Approximate values: calculated results with some random noise added.

The energy barrier for migration along [0 1 0] obtained with approximate DFT-r2SCAN for N migration by the interstitial mechanism in Ga2O3 (C2/m, β-phase, charge +1, unpaired electrons: 2) (remark: If the spin changes on the way, to 0 unpaired electrons, the barrier in r2SCAN could be as low as 1.16 eV, or lower if opposite spins part; If the spin changes on the way, to 0 unpaired electrons, the barrier in HSE06 could be as low as 1.17 eV, or lower if opposite spins part; In r2SCAN, in the smaller cell, this record's own spin lies at only 1.11 eV at the highest saddle of the path with 0 unpaired electrons) is 1.9 eV.
The value we adopt for the approximate DFT-HSE06 energy barrier for migration within the (0 0 1) plane of migration of the C interstitial in yttrium oxide fluoride (R-3m, no. 166, rhombohedral, net charge +4) (remark: In r2SCAN a form with the displaced host atom further from the guest, or the host further rearranged, lies up to 0.2 eV below the lowest compact form; In r2SCAN the search met a form with two or more host atoms on other elements' sites, 1.8 eV under the path's top) is about 1.27 eV.
Checked the approximate DFT-HSE06 migration barrier for 3D percolation for migration of the Zr interstitial in yttrium(III) oxide (Ia-3, no. 206, bixbyite, net charge +4) (remark: r2SCAN's barrier changed by -0.51 eV from the smaller supercell to the larger, so it may not be converged in the cell's size; In r2SCAN a form with the displaced host atom further from the guest, or the host further rearranged, lies up to 0.5 eV below the lowest compact form) and got 1.5 eV.
In approximate DFT-r2SCAN, the energy barrier for migration along [0 1 0] associated with migration of the La interstitial in gallia (C2/m, no. 12, β-phase, triply positive) (remark: r2SCAN's barrier changed by +0.32 eV from the smaller supercell to the larger, so it may not be converged in the cell's size; In r2SCAN a form with the displaced host atom further from the guest, or the host further rearranged, lies up to 0.8 eV below the lowest compact form; The r2SCAN search in 90 sites also met a path whose top is at only about 1.1 eV) is 1.9 eV.
Note on migration of the Si interstitial in aluminium oxide (C2/m, no. 12, θ-phase, net charge +4) (remark: In r2SCAN a form with the displaced host atom further from the guest, or the host further rearranged, lies up to 0.2 eV below the lowest compact form): energy barrier for migration along [0 1 0] with approximate DFT-HSE06 is 1.4 eV.
In the approximate DFT-r2SCAN description of migration of the Ni interstitial in zinc monoxide (P63mc, no. 186, wurtzite, doubly positive, unpaired electrons: 2), the energy barrier for migration within the (0 0 1) plane is about 1.05 eV.
For the energy barrier for migration along [0 0 1] of Ru migration by the interstitial mechanism in TiO2 (P42/mnm, rutile, charge +2) (remark: The test that the top is a first-order saddle didn't settle), approximate DFT-HSE06 yields about 3.08 eV.
According to approximate DFT-r2SCAN, the migration barrier for 3D percolation for Y migration by the vacancy mechanism in InP (F-43m, zinc-blende, on In's site, paired with a vacancy of In, charge -3) equals about 1.38 eV.
Within the approximate DFT-HSE06 approximation, the migration barrier for 3D percolation for migration of the Hf interstitial in magnesium monoxide (Fm-3m, no. 225, rock-salt, net charge +4) (remark: 1 of the search's elastic bands or relaxations gave no result, which could hide a lower path; r2SCAN's barrier changed by +1.18 eV from the smaller supercell to the larger, so it may not be converged in the cell's size; In r2SCAN another form that isn't compact lies up to 0.4 eV below the one that the barrier counts from) takes the value 4.06 eV.
For reference, the approximate DFT-HSE06 energy barrier for migration along [0 1 0] for migration of the Zr interstitial in indium gallium zinc oxide (P2/m, no. 10, ordered crystalline, net charge +4) (remark: In r2SCAN a form with the displaced host atom further from the guest, or the host further rearranged, lies up to 0.9 eV below the lowest compact form) is 2.01 eV.
According to approximate DFT-HSE06, the migration barrier for 3D percolation for migration of the Ni interstitial in calcium difluoride (Fm-3m, no. 225, fluorite-type, doubly positive, unpaired electrons: 2) equals 2.4 eV.
Next is migration of the Ti interstitial in elemental silicon (Fd-3m, no. 227, diamond-cubic, net charge 0, unpaired electrons: 2), where approximate DFT-HSE06 puts the migration barrier for 3D percolation at 1.70 eV.
[approximate DFT-r2SCAN] The migration barrier for 3D percolation for migration of the H interstitial in tantalum(IV) carbide (Fm-3m, no. 225, rock-salt) is 0.5 eV.
With the approximate DFT-r2SCAN functional, the migration barrier for 3D percolation for migration of the Ti interstitial in cadmium(II) telluride (F-43m, no. 216, zinc-blende, singly positive, unpaired electrons: 3) (remark: The search reached its limit of time before it had tried every likely hop, so a lower path is likelier than usual) works out to about 0.42 eV.
The approximate DFT-HSE06 prediction for the migration barrier for 3D percolation of vacancy-mediated Zn diffusion on the Ga sublattice in gallium(III) antimonide (F-43m, no. 216, zinc-blende, net charge -4) (remark: The guest and the vacancy have formal charges of one sign, so they may repel, and be kept together only by the definition) is about 1.74 eV.
The energy barrier for migration along [0 0 1] for migration of the Mg interstitial in silicon(IV) oxide (P3221, no. 154, α-quartz, doubly positive), according to approximate DFT-r2SCAN, is about 0.4 eV.
For the energy barrier for migration within the (0 0 1) plane for migration of the Na interstitial in zinc monoxide (P63mc, no. 186, wurtzite, singly positive), the approximate DFT-r2SCAN value is 1.05 eV.
Using approximate DFT-r2SCAN, we find that the energy barrier for migration within the (0 0 1) plane for vacancy-mediated La diffusion on the Al sublattice in aluminium nitride (P63mc, no. 186, wurtzite, triply negative) is 3.55 eV.
